Surrogate-model predictions

Mo(110) on a ZrSe₃(001) substrate
functional: ML-r²SCAN+rVV10
remark: this method failed a lab check: work of separation
work of separation: 2.16 J/m²

P63/mmc Dy(10-10) on Pnnm PtGe2(010)
functional: ML-r²SCAN+rVV10
work of separation: 3.23 J/m²

Al₆Ge₅(10-11) on a MgNb₂O₆(100) substrate
functional: ML-r²SCAN+rVV10
work of separation: 1.5 J/m²

Ta₂N(0001) on a Bi(01-15) substrate
functional: ML-r²SCAN+rVV10
work of separation: 2.45 J/m²

TmMg(110) on a K(110) substrate
functional: ML-r²SCAN+rVV10
work of separation: 0.7 J/m²

TaC(100) on a Ti₄O₅(001) substrate
functional: ML-r²SCAN+rVV10
work of separation: 2.37 J/m²

PdCoO₂(0001) on an YGe(010) substrate
functional: ML-r²SCAN+rVV10
work of separation: 4.77 J/m²

HoRh(110) on a rhombohedral Al₂O₃(0001) substrate
functional: ML-r²SCAN+rVV10
remark: this method failed a lab check: work of separation
work of separation: 2.12 J/m²

Mo₃Ge(100) on a VNi₃(001) substrate
functional: ML-r²SCAN+rVV10
work of separation: 4.97 J/m²

SiSe₂(110) on a BaCu₂O₂(001) substrate
functional: ML-r²SCAN+rVV10
work of separation: 0.69 J/m²

Cu₃Au(100) on a MgAg(100) substrate
functional: ML-r²SCAN+rVV10
work of separation: 2.47 J/m²

Pmn21 TaIrTe4(001) on Fm-3m Al(110)
functional: ML-r²SCAN+rVV10
work of separation: 0.57 J/m²

LaS(100) on an As₂S₃(010) substrate
functional: ML-r²SCAN+rVV10
remark: this method failed a lab check: work of separation
work of separation: 1.24 J/m²

HfH₂(112) on an AlB2-type YSi₂(10-10) substrate
functional: ML-r²SCAN+rVV10
work of separation: 1.97 J/m²

P-3m1 Sc2C(0001) on R-3m RbLaSe2(0001)
functional: ML-r²SCAN+rVV10
remark: this method failed a lab check: work of separation
work of separation: 0.3 J/m²

I4/mcm Mo5Si3(101) on I4/mmm TiH2(101)
functional: ML-r²SCAN+rVV10
work of separation: 2.92 J/m²

I4/m Nb5Te4(110) on Pmc21 AlGaN2(100) [wurtzite (11-20)]
functional: ML-r²SCAN+rVV10
remark: this method failed a lab check: work of separation
work of separation: 0.89 J/m²

tetragonal YSi₂(103) on a FePt(100) substrate
functional: ML-r²SCAN+rVV10
work of separation: 3.46 J/m²

TmMg(100) on a Rh₂O₃(100) substrate
functional: ML-r²SCAN+rVV10
remark: this method failed a lab check: work of separation
work of separation: 5.39 J/m²

GaPO₄(10-12) on an ErAuSn(110) substrate
functional: ML-r²SCAN+rVV10
work of separation: 2.15 J/m²

RbCaF₃(110) on a B₆As(10-11) substrate
functional: ML-r²SCAN+rVV10
work of separation: 1.32 J/m²

MgPd(100) on a ScPt(110) substrate
functional: ML-r²SCAN+rVV10
work of separation: 3.12 J/m²

Ag(111) on a BaNb₇O₉(001) substrate
functional: ML-r²SCAN+rVV10
work of separation: 1.09 J/m²

V(110)/Nb₂C(0001) stack
functional: ML-r²SCAN+rVV10
remark: this method has passed no lab check, and failed one on pairs that react
work of separation: 5.2 J/m²

Fm-3m YSe(100) on Im-3m V(100)
functional: ML-r²SCAN+rVV10
work of separation: 1.94 J/m²

I4/mcm Ni2B(110) on R32 Ni3Se2(10-11)
functional: ML-r²SCAN+rVV10
work of separation: 2.42 J/m²

I4/mmm Y2BiO2(103) on Pmmn Cu3Al(100)
functional: ML-r²SCAN+rVV10
work of separation: 1.55 J/m²

PtSn(10-10) on a LaOF(101) substrate
functional: ML-r²SCAN+rVV10
remark: this method failed a lab check: work of separation
work of separation: 0.65 J/m²

Cu(100) on a KHoS₂(10-11) substrate
functional: ML-r²SCAN+rVV10
remark: this method failed a lab check: work of separation
work of separation: 0.94 J/m²

NdGa₂(10-12) on a CaMg₂Sb₂(0001) substrate
functional: ML-r²SCAN+rVV10
remark: this method failed a lab check: work of separation
work of separation: 1.41 J/m²

PbS(100) on a MgI₂(0001) substrate
functional: ML-r²SCAN+rVV10
work of separation: 0.23 J/m²

Pm-3n Cr3Si(111) on P63/mmc Re(0001)
functional: ML-r²SCAN+rVV10
work of separation: 5.33 J/m²